ML-r²SCAN+U and HSE06 predicts that MgNiF4 [Cmmm] has an electronic polarisability of 4.5 Å³ per formula unit.
ML-r²SCAN predicts that the rubidium gadolinium scandium oxide Rb₃GdSc₂O₆ [Imm2] has an electronic polarisability of 22 Å³ per formula unit.
ML-HSE gives SrNiO2(O2) [P-1] an electronic polarisability of 9 Å³ per formula unit.
ML-r²SCAN predicts that Y2Te3 [C2/m] has an electronic polarisability of 30 Å³ per formula unit.
ML-r²SCAN and HSE06 predicts that CaHfO₆Se₂ [C2/c] has an electronic polarisability of 16 Å³ per formula unit.
ML-r²SCAN gives Cu₂Se₂SiTe₂Zn [C2] an electronic polarisability of 33 Å³ per formula unit.
ML-r²SCAN gives the rubidium samarium copper sulfide RbSm₂CuS₄ [Cmcm] an electronic polarisability of 29 Å³ per formula unit.
ML-r²SCAN gives β-NaFeO2-type lithium thioindate an electronic polarisability of 12 Å³ per formula unit.
ML-r²SCAN gives La3Al5O12 [Ia-3d] an electronic polarisability of 26 Å³ per formula unit.
ML-HSE predicts that Rb2Pt3Se4 [Fmmm] has an electronic polarisability of 36 Å³ per formula unit.
ML-r²SCAN predicts that MgO₆PSb [P-31c] has an electronic polarisability of 10 Å³ per formula unit.
ML-HSE gives FrCaI3 [Pnma] an electronic polarisability of 24 Å³ per formula unit.
ML-r²SCAN predicts that the lanthanum gadolinium oxide La₆Gd₂O₁₁ [Pm] has an electronic polarisability of 48 Å³ per formula unit.
ML-r²SCAN and r²SCAN+rVV10 gives La₄P₂Se₃ [C2/c] an electronic polarisability of 44 Å³ per formula unit.
ML-r²SCAN and r²SCAN+rVV10 predicts that LiPtS₂Se [P-1] has an electronic polarisability of 18 Å³ per formula unit.
ML-HSE gives the strontium samarium rhodium oxide Sr₃SmRhO₆ [R-3c] an electronic polarisability of 20 Å³ per formula unit.
ML-r²SCAN gives lithium orthoniobate (Li₃NbO₄) [C2/m] an electronic polarisability of 9 Å³ per formula unit.
ML-PBEsol+U predicts that the platinum chromium iron oxide PtCrFeO₆ [P2₁] has an electronic polarisability of 19 Å³ per formula unit.
ML-HSE predicts that PdMnF6 [R-3] has an electronic polarisability of 13 Å³ per formula unit.
ML-HSE predicts that the strontium magnesium titanium sulfide SrMg₂Ti₂S₇ [Imm2] has an electronic polarisability of 41 Å³ per formula unit.
ML-HSE predicts that Ca₂F₂₆GeSb₄ [C2/c] has an electronic polarisability of 27 Å³ per formula unit.
ML-HSE predicts that GeLa₂O₄S [Pbcm] has an electronic polarisability of 16 Å³ per formula unit.
ML-r²SCAN and r²SCAN+rVV10 gives Cl₁₈K₆LiNa₂Sc₃ [I4/mmm] an electronic polarisability of 60 Å³ per formula unit.
ML-r²SCAN predicts that the copper magnesium yttrium oxide CuMg₁₄YO₁₆ [Pmmm] has an electronic polarisability of 32 Å³ per formula unit.
ML-HSE predicts that Li₆O₂Pt₃Se₄ [Immm] has an electronic polarisability of 35 Å³ per formula unit.
ML-HSE predicts that As₄Ca₆O₁₇Sr [R-3m] has an electronic polarisability of 37 Å³ per formula unit.
ML-HSE gives the strontium samarium niobium oxide Sr₂SmNbO₆ [P2₁/c] an electronic polarisability of 17 Å³ per formula unit.
ML-r²SCAN predicts that BaEr₂GeS₆ [P1] has an electronic polarisability of 35 Å³ per formula unit.
ML-HSE predicts that CaGe₂HfO₇ [C2] has an electronic polarisability of 15 Å³ per formula unit.
ML-r²SCAN gives hafnium titanate (HfTiO₄) [P2/c] an electronic polarisability of 9 Å³ per formula unit.
ML-r²SCAN and r²SCAN+rVV10 predicts that the calcium nitride Ca₅N₄ [Cmce] has an electronic polarisability of 22 Å³ per formula unit.
ML-HSE gives the barium beryllium copper oxide Ba₈Be₃Cu₉O₂₀ [P-1] an electronic polarisability of 60 Å³ per formula unit.